* AuF₆Ni (space group R3̄): ML-r²SCAN+U shifted to the HSE06 gap optical absorption edge at 10 μm⁻¹ (direct transitions only) 2.43 eV
* Cl₆Ru₂Sr (space group P6₃/mcm): ML-r²SCAN shifted to the HSE06 gap optical absorption edge at 10 μm⁻¹ (direct transitions only) 3.11 eV
* BiO₃Y (space group C2/m): ML-r²SCAN shifted to the HSE06 gap optical absorption edge at 10 μm⁻¹ (direct transitions only) 4.35 eV
* Li(H2O)(OH) (space group C2/m): ML-r²SCAN+rVV10 shifted to the HSE06 gap optical absorption edge at 10 μm⁻¹ (direct transitions only) 8.38 eV
* Er₂PbS₄ (space group Pnma): ML-r²SCAN+rVV10 shifted to the HSE06 gap optical absorption edge at 10 μm⁻¹ (direct transitions only) 3.73 eV
* GaN₆P₃ (space group C2/c): ML-r²SCAN+rVV10 shifted to the HSE06 gap optical absorption edge at 10 μm⁻¹ (direct transitions only) 5.66 eV
* C₁₂H₈KN₃O₃S (space group P1̄): ML-r²SCAN+rVV10 shifted to the HSE06 gap optical absorption edge at 10 μm⁻¹ (direct transitions only) 3.48 eV
* Ga₆O₄S₂Se₆Zn₃ (space group P1̄): ML-r²SCAN+rVV10 shifted to the HSE06 gap optical absorption edge at 10 μm⁻¹ (direct transitions only) 3.74 eV
* K₂O₂₂SrTi₁₀ (space group Cm): ML-r²SCAN shifted to the HSE06 gap optical absorption edge at 10 μm⁻¹ (direct transitions only) 4.77 eV
* CsO₉Se₂V (space group P2₁2₁2₁): ML-r²SCAN shifted to the HSE06 gap optical absorption edge at 10 μm⁻¹ (direct transitions only) 4.01 eV
* CrCs₂N₅O₁₅ (space group P3₂21): ML-r²SCAN+U shifted to the HSE06 gap optical absorption edge at 10 μm⁻¹ (direct transitions only) 5.60 eV
* BaCrHfO₆ (space group C2): ML-r²SCAN shifted to the HSE06 gap with spin–orbit coupling optical absorption edge at 10 μm⁻¹ (direct transitions only) 3.29 eV